According to ML-r2SCAN+rVV10, a film of Mg (0001) on TiO2 (110) (brookite type) (remark: this method failed a lab check) has an interfacial work of separation of 1.4 J m⁻². At the ML-r2SCAN+rVV10 level, a film of Fe (110) on Ta-terminated CuAl2-type Ta2B (001) (remark: this method failed a lab check) shows an interfacial work of separation of 5.0 J m⁻². According to ML-r2SCAN+rVV10, a film of Nb (110) on Ta-terminated aluminium diboride-type TaB2 (0001) (remark: this method failed a lab check) has an interfacial work of separation of 5.2 J m⁻². At the ML-r2SCAN+rVV10 level, a film of Pb (111) on fluorite-type BaF2 (111) (remark: this method failed a lab check) shows an interfacial work of separation of 0.3 J m⁻². At the ML-r2SCAN+rVV10 level, Au(001) on Pd-ended PdCoO2(0001) (delafossite structure) (remark: this method failed a lab check) shows an interfacial work of separation of 3.5 J m⁻². At the ML-r2SCAN+rVV10 level, a film of Ag (111) on olivine-type BeAl2O4 (100) (remark: this method failed a lab check) shows an interfacial work of separation of 1.2 J m⁻². According to ML-r2SCAN+rVV10, a film of Al3Sc (111) on Ta-terminated ε-Fe2N-type Ta2N (10−11) (remark: this method failed a lab check) has an interfacial work of separation of 3.7 J m⁻². According to ML-r2SCAN+rVV10, a film of Nb (110) on fluorite-type CoSi2 (111) (remark: this method failed a lab check) has an interfacial work of separation of 4.4 J m⁻². According to ML-r2SCAN+rVV10, a film of Be (0001) on orthorhombic perovskite-type LaScO3 (100) (remark: this method failed a lab check) has an interfacial work of separation of 1.4 J m⁻². According to ML-r2SCAN+rVV10, a film of Ni (111) on calcium hexaboride-type LaB6 (111) (remark: this method failed a lab check) has an interfacial work of separation of 2.8 J m⁻². According to ML-r2SCAN+rVV10, a film of Cu3Au (111) on rock salt-type BaO (001) (remark: this method failed a lab check) has an interfacial work of separation of 0.8 J m⁻². According to ML-r2SCAN+rVV10, a film of Sn (100) on CrB-type TaB (111) (remark: this method failed a lab check) has an interfacial work of separation of 2.3 J m⁻². According to ML-r2SCAN+rVV10, a film of Rh (001) on lithium metasilicate-type Li2SiO3 (100) (remark: this method failed a lab check) has an interfacial work of separation of 0.8 J m⁻². According to ML-r2SCAN+rVV10, a film of Ti (0001) on ZrO2 (101) (tetragonal zirconia type) (remark: this method failed a lab check) has an interfacial work of separation of 2.9 J m⁻². According to ML-r2SCAN+rVV10, Ag(001) on Mo-ended SrMoO3(001) (cubic perovskite structure) (remark: this method failed a lab check) has an interfacial work of separation of 1.3 J m⁻². At the ML-r2SCAN+rVV10 level, a film of Ni (001) on scheelite-type CaMoO4 (112) (remark: this method failed a lab check) shows an interfacial work of separation of 1.2 J m⁻². At the ML-r2SCAN+rVV10 level, a film of Pb (001) on Mo-terminated tungsten carbide-type MoC (0001) (remark: this method failed a lab check) shows an interfacial work of separation of 2.3 J m⁻². According to ML-r2SCAN+rVV10, a film of Ta (110) on C-terminated tungsten carbide-type WC (0001) (remark: this method failed a lab check) has an interfacial work of separation of 6.6 J m⁻². According to ML-r2SCAN+rVV10, AgMg(110) on SrHfO3(001) (orthorhombic perovskite structure) (remark: this method failed a lab check) has an interfacial work of separation of 1.2 J m⁻². At the ML-r2SCAN+rVV10 level, a film of Pd (111) on MoSi-terminated A15-type Mo3Si (001) (remark: this method failed a lab check) shows an interfacial work of separation of 4.4 J m⁻². According to ML-r2SCAN+rVV10, a film of Mo (110) on Y-terminated aluminium diboride-type YB2 (11−21) (remark: this method failed a lab check) has an interfacial work of separation of 3.1 J m⁻². At the ML-r2SCAN+rVV10 level, a film of Fe (110) on TiSi2 (001) (C54 type) (remark: this method failed a lab check) shows an interfacial work of separation of 4.2 J m⁻². According to ML-r2SCAN+rVV10, a film of RuAl (110) on ilmenite-type ZnTiO3 (0001) (remark: this method failed a lab check) has an interfacial work of separation of 1.3 J m⁻². At the ML-r2SCAN+rVV10 level, Sn(100) on Al-ended Ti2AlN(0001) (211 MAX structure) (remark: this method failed a lab check) shows an interfacial work of separation of 1.5 J m⁻². At the ML-r2SCAN+rVV10 level, a film of Rh (111) on Co2Si-type Ni2Si (100) (remark: this method failed a lab check) shows an interfacial work of separation of 4.2 J m⁻². According to ML-r2SCAN+rVV10, Re(0001) on W2C(111) (ζ-Fe2N structure) (remark: this method failed a lab check) has an interfacial work of separation of 4.4 J m⁻². According to ML-r2SCAN+rVV10, a film of Ir (001) on fluorite-type SrF2 (110) (remark: this method failed a lab check) has an interfacial work of separation of 0.6 J m⁻². At the ML-r2SCAN+rVV10 level, a film of Cd (0001) on Zr-terminated orthorhombic perovskite-type SrZrO3 (101) (remark: this method failed a lab check) shows an interfacial work of separation of 0.7 J m⁻². According to ML-r2SCAN+rVV10, a film of Ba (110) on FeB-type TiSi (110) (remark: this method failed a lab check) has an interfacial work of separation of 1.6 J m⁻². According to ML-r2SCAN+rVV10, Rh(111) on TaB(111) (CrB structure) (remark: this method failed a lab check) has an interfacial work of separation of 5.3 J m⁻². According to ML-r2SCAN+rVV10, a film of Cu3Au (111) on Mo-terminated tungsten carbide-type MoC (0001) (remark: this method failed a lab check) has an interfacial work of separation of 3.8 J m⁻². At the ML-r2SCAN+rVV10 level, a film of Pt (001) on thortveitite-type Y2Si2O7 (111) (remark: this method failed a lab check) shows an interfacial work of separation of 1.1 J m⁻².